Estimates for ideal, clean interfaces

## film of cubic Co2MnSi (111) on CsCl-type YAg (111)
estimated r²SCAN+rVV10 results
separation work: 3.4 J/m^2

## Pm-3n Mo3Ge(100) on P4132 Mo3Al2C(100)
estimated r²SCAN+rVV10 results
separation work: 4.8 J/m^2

## film of cubic ScPt (111) on B35 CoSn (20-21)
estimated r²SCAN+rVV10 results
separation work: 2.57 J/m^2

## film of orthorhombic LaRh (010) on cubic PrH2 (111)
estimated r²SCAN+rVV10 results
separation work: 1.02 J/m^2